Estimates, from a fitted model

ML-estimated static dielectric constant
Cs3 Er1 F6 = 7.1
Mn₀.₈₇Zn₀.₁₃TiO₃ = 27.7
Cs7 I15 Te2 = 7.5
Nd1 O3 Y1 = 21.9
Co1 S3 Sn1 = 13.8
Rb4H3BrO3 = 6.1
MgZrNb₁.₈Pt₀.₂O₈ = 26.2
B1 Ba1 La1 Mn1 O5 = 18.6
monoclinic Ca2 Nb1 O6 Tm1 (C2/m) = 27.6
Na6Ca3V3GaS15 = 10.5
Ca2 Ge2 Mn1 S7 = 10.9
Co1 Mn1 Nd2 O6 = 17.8
Ca1 Hf4 O24 V6 = 13.2
tetragonal Gd₀.₂Y₀.₈VO₄ (I4₁/amd) = 10.7
As1 Cr1 Cu1 O5 = 8.5
Nb1 O6 Sn1 Tb1 = 20.0